Estimated by a model fitted to DFT

Q: What does surrogate r²SCAN+rVV10 give for the Cu$_2$SiS$_3$(010)/Ba$_3$MgNb$_2$O$_9$(11-20) interface?
A: The ideal work of separation (W$_{sep}$) is 1.09 J/m2.

Task: estimate the surrogate r²SCAN+rVV10 result for Fm-3m TaN(100) on Imma BaAg2(121).
Answer: ideal work of separation (W$_{sep}$) 1.14 J/m2

Q: What does surrogate r²SCAN+rVV10 give for the ZrTe$_2$(0001)/As$_2$Te$_3$(100) interface (remark: this method failed a lab check: work of separation)?
A: The ideal work of separation (W$_{sep}$) is 0.22 J/m2.

Task: estimate the surrogate r²SCAN+rVV10 result for P4132 Nb3Al2C(100) on Pm-3n Nb3Ge(100).
Answer: ideal work of separation (W$_{sep}$) 4.63 J/m2

Q: What does surrogate r²SCAN+rVV10 give for the NiSb(10-11)/YPt$_3$(110) interface?
A: The ideal work of separation (W$_{sep}$) is 3.15 J/m2.

Q: What does surrogate r²SCAN+rVV10 give for a film of La(111) on TiO$_2$(110) (rutile structure) (remark: this method failed a lab check: a work of adhesion's change between two substrates)?
A: The separation work is 2.72 J/m2.

Q: What does surrogate r²SCAN+rVV10 give for the RuO$_2$(110)/CaMg$_2$N$_2$(0001) interface (remark: this method failed a lab check: work of separation)?
A: The ideal work of separation (W$_{sep}$) is 1.51 J/m2.

Task: estimate the surrogate r²SCAN+rVV10 result for Im-3m Li(110) on Pm-3m VTc(110).
Answer: ideal work of separation (W$_{sep}$) 2.25 J/m2